Rough figures, taken from calculations and perturbed at random.

Evaluating the valence band offset (GeTe relative to GaS) for Fm-3m GeTe(100) on P63/mmc GaS(0001) with approximate r2SCAN+rVV10 with HSE06 band edges gives about 1.71 eV.
For Fm-3m PbSe(110) on F-43m ScNiBi(110), we find the approximate r2SCAN+rVV10 with HSE06 band edges valence band offset (PbSe relative to ScNiBi) to be -1.1 eV.
Checked the approximate r2SCAN+rVV10 with HSE06 band edges valence band offset (Ag5SbS4 relative to ZnV2O6) for Cmc21 Ag5SbS4(110) on C2/m ZnV2O6(10-1) and got 1.56 eV.
In this work, the valence band offset (HgCdO2 relative to CdSe) for HgCdO2(100) [C2/m] on CdSe(10-10) [P6_3mc] at the approximate r2SCAN+rVV10 with HSE06 band edges level is -0.9 eV.
Turning to PdS2(001) [Pbca] on MnSe(100) [Fm-3m], the approximate r2SCAN+rVV10 with HSE06 band edges valence band offset (PdS2 relative to MnSe) amounts to -0.5 eV.
The table lists the approximate r2SCAN+rVV10 with HSE06 band edges valence band offset (ZnSiO3 relative to MgF2) for C2/c ZnSiO3(100) on P42/mnm MgF2(101) as about 1.72 eV.
For MnTiO3(01-12) [R-3] on FeP2(001) [Pnnm], the valence band offset (MnTiO3 relative to FeP2) at the approximate r2SCAN+rVV10 with HSE06 band edges level of theory is -1.52 eV.
Approximate r2SCAN+rVV10 with HSE06 band edges valence band offset (NbO2 relative to Na3OCl) for NbO2(100) [I4_1/a] on Na3OCl(110) [Pm-3m]: about 1.98 eV.
Note that the approximate r2SCAN+rVV10 with HSE06 band edges valence band offset (Ca4Sb2O relative to AlGa3N4) for Ca4Sb2O(001) [I4/mmm] on AlGa3N4(010) [Cm] [wurtzite (11-20)] is 2.1 eV.
The valence band offset (AlGaAs2 relative to AgLaOS) that approximate r2SCAN+rVV10 with HSE06 band edges assigns to AlGaAs2(001) [P-4m2] [zincblende (100)] on AgLaOS(001) [P4/nmm] is 0.53 eV.
Modelling Bi2SiO5(110) [Cmc2_1] on Cu3TaS4(110) [P-43m] with approximate r2SCAN+rVV10 with HSE06 band edges, one finds that the valence band offset (Bi2SiO5 relative to Cu3TaS4) is -1.0 eV.
Within approximate r2SCAN+rVV10 with HSE06 band edges, the valence band offset (Zr2N2S relative to CdSe) for Zr2N2S(10-10) [P6_3/mmc] on CdSe(10-10) [P6_3mc] comes to 0.65 eV.
Modelling HgCdTe2(100) [P-4m2] [zincblende (110)] on CaMg2Sb2(10-11) [P-3m1] with approximate r2SCAN+rVV10 with HSE06 band edges, one finds that the valence band offset (HgCdTe2 relative to CaMg2Sb2) is -0.64 eV.
In the approximate r2SCAN+rVV10 with HSE06 band edges description of RuGa2(001) [Fddd] on InSe(0001) [R3m], the valence band offset (RuGa2 relative to InSe) is 1.28 eV.
Based on approximate r2SCAN+rVV10 with HSE06 band edges, the valence band offset (SrBi2Ta2O9 relative to Bi2GeO5) for SrBi2Ta2O9(100) [Cmc2_1] on Bi2GeO5(100) [Cmc2_1] is estimated at -0.51 eV.
The valence band offset (RuSb2 relative to ScNiBi) that approximate r2SCAN+rVV10 with HSE06 band edges assigns to Pnnm RuSb2(110) on F-43m ScNiBi(110) is about -1.00 eV.
The approximate r2SCAN+rVV10 with HSE06 band edges prediction for the valence band offset (SrS relative to HfO2) of SrS(100) [Fm-3m] on HfO2(100) [P4_2/nmc] is 1.37 eV.
Approximate r2SCAN+rVV10 with HSE06 band edges puts the valence band offset (SiC relative to Ba3Nb2O8) for SiC(111)B [F-43m] on Ba3Nb2O8(0001) [R-3m] at 5.56 eV.
